Machine-learning estimates, not calculations

## c-Si, nearest-neighbour configuration of S on the Si sublattice and the Mn_i defect
ML-predicted HSE06 results
binding energy (positive if they attract) (S_Si(0) + Mn_i(+1) → S_Si–Mn_i(+1)): 1.56 eV

## monoclinic ZrO2, complex of a single W atom replacing Zr and a single F interstitial at nearest-neighbour separation
ML-HSE06 results
binding energy for W_Zr(-1) + F_i(-1) → W_Zr–F_i(-2): -0.05 eV

## α-quartz SiO2, 1NN complex of substitutional Ge on the Si site with the Zn-on-Si substitution
ML-predicted HSE06 results
binding energy of the complex formed via Ge_Si(0) + Zn_Si(0) → Ge_Si–Zn_Si(0): 0.26 eV

## θ-Al2O3 (space group C2/m), Zn on Al's site next to interstitial vanadium (V, which isn't a vacancy)
ML-predicted HSE06 hybrid DFT results
association energy (> 0 is attractive) for Zn_Al[0] + vanadium_i[2+] → (Zn_Al-vanadium_i)[2+]: 0.83 eV

## cubic Y2O3 (space group Ia-3), extra, interstitial Co atom paired with an O_i interstitial
surrogate HSE06 results
binding energy (positive if they attract) (Co_i(+3) + O_i(0) → Co_i–O_i(+3)): 0.37 eV

## C (space group Fd-3m), first-neighbour pair formed by the Mn_i defect and a single Sn atom replacing C
surrogate HSE06 results
fixed-charge binding energy for Sn_C(0) + Mn_i(+1) → Sn_C–Mn_i(+1): 0.72 eV

## zinc-blende GaP (space group F-43m), Be on the Ga sublattice with a single C atom replacing P as its nearest neighbour
ML-HSE06 results
charge-conserving binding energy for Be_Ga(-1) + C_P(-1) + 2 h⁺ → Be_Ga–C_P(0): -0.41 eV

## bulk 2H-MoS2, Si on S's site next to interstitial Co
estimated HSE06 results
binding energy associated with Si_S(-1) + Co_i(+1) → Si_S–Co_i(0): 0.86 eV

## zinc-blende CdTe, silver replacing a cadmium atom paired with a lithium atom occupying a cadmium site
ML-estimated HSE06 results
binding energy (positive if they attract) (Fermi level at the valence band's top): 0.14 eV

## ferroelectric orthorhombic HfO2, W on Hf's site next to interstitial Fe
estimated HSE06 results
binding energy of the +2 complex: 0.3 eV

## β-Si3N4, As_Si-H_i pair
ML-predicted HSE06 results
binding energy (positive if they attract) (As_Si(+1) + H_i(-1) → As_Si–H_i(0)): 1.71 eV

## rutile GeO2, tungsten atom occupying a germanium site beside a silicon atom occupying a germanium site
surrogate HSE06 results
binding energy (attraction positive) for Si_Ge(0) + W_Ge(0) → Si_Ge–W_Ge(0): 0.05 eV

## cubic BAs, Al on the B site paired with Na in place of one B atom
ML-predicted HSE06 results
complex binding energy, Al_B(0) + Na_B(-1) → Al_B–Na_B(-1): 0.16 eV

## B4 ZnO, complex of a single Ta atom replacing Zn and Mg on the Zn sublattice at nearest-neighbour separation
ML-HSE06 results
stabilization energy of the pair in Mg_Zn(0) + Ta_Zn(+3) → Mg_Zn–Ta_Zn(+3): 0 eV

## wurtzite GaN, interstitial Co next to interstitial F
surrogate HSE06 results
binding energy evaluated at the valence band's top: 0.45 eV

## zinc-blende GaSb (space group F-43m), F-on-Sb substitution next to an extra F atom between lattice sites
ML-estimated HSE06 results
complex binding energy with E_F at the valence band's top: 1.5 eV

## 4H-SiC, vanadium incorporated on the Si sublattice paired with Te incorporated on the C sublattice
ML-HSE results
binding energy E$_{b}$ (Te$_{C}$[+] + vanadium$_{Si}$[-] → (Te$_{C}$-vanadium$_{Si}$)[0], energy released on pairing): 1.76 eV

## h-BN, substitutional S on the N sublattice beside Na on the B site
surrogate HSE06 results
stabilization energy of the pair in Na_B(-1) + S_N(+1) → Na_B–S_N(0): 2.64 eV

## diamond-cubic Ge (space group Fd-3m), nearest-neighbor pair of a S_Ge substitution and substitutional O on the Ge sublattice
ML-estimated HSE06 results
binding energy (positive if they attract) (Fermi level at the valence band's top): 1.78 eV

## zircon-type HfSiO4, W_Si-Cu_i complex
surrogate HSE06 results
binding energy associated with W_Si(0) + Cu_i(+1) → W_Si–Cu_i(+1): 0.69 eV

## tetragonal SrTiO3, Y on Ti's site next to interstitial H
ML-HSE06 results
binding energy for all-neutral constituents: 2.99 eV

## bixbyite In2O3, first-neighbour pair formed by La occupying one In site and a single N interstitial
ML-HSE06 results
binding energy with the Fermi level at the host's own trapped hole's level: -0.24 eV

## zinc-blende SiGe, Au_Si-V_Ge complex, an ordered alloy
surrogate HSE06 results
binding energy, neutral complex from neutral partners: 1.92 eV

## HfZrO4 (space group Pc), Sc at a site normally held by Hf with Ga occupying one Zr site as its nearest neighbour, an ordered alloy
estimated HSE06 results
energy lowering upon pairing, Ga_Zr(-3) + Sc_Hf(-1) → Ga_Zr–Sc_Hf(-4): -0.28 eV

## wurtzite AlN (space group P63mc), barium replacing an aluminum atom next to a germanium atom occupying an aluminum site
ML-predicted HSE06 results
binding energy (positive if they attract) (Ba_Al(0) + Ge_Al(+1) → Ba_Al–Ge_Al(+1)): 0.33 eV

## orthorhombic Si2N2O, nearest-neighbour configuration of the Y-on-Si substitution and an extra Co atom between lattice sites
surrogate HSE06 results
binding energy with pair and constituents neutral: 4.84 eV

## β-Ga2O3, first-neighbour pair formed by substitutional P on the O site and C substituting for O
ML-predicted HSE06 results
binding energy at E_F = mid-gap: 1.79 eV

## hexagonal La2O3, nearest-neighbor pair of Ti in place of one La atom and substitutional Si on the La sublattice
ML-predicted HSE06 results
fixed-charge binding energy for Si_La(+1) + Ti_La(-1) → Si_La–Ti_La(0): 0.49 eV

## zinc-blende ZnS (space group F-43m), O_S substitutional defect and the Ba-on-Zn substitution on neighbouring sites
surrogate HSE06 results
pair binding energy for a Fermi level at the valence band's top: 0.96 eV

## zinc-blende InP, N on P's site next to Si on P's site
estimated HSE06 results
binding energy (positive if they attract) (between neutral defects): 0.08 eV

## bixbyite Sc2O3, interstitial hydrogen next to a N_i interstitial
surrogate HSE06 results
binding energy with the Fermi level at the conduction band's bottom: -0.42 eV

## zinc-blende GaAs (space group F-43m), complex of the H interstitial and one Ti atom in place of a host Ga atom at nearest-neighbour separation
ML-predicted HSE06 results
defect-pair binding energy for Ti_Ga(0) + H_i(-1) → Ti_Ga–H_i(-1): 0.45 eV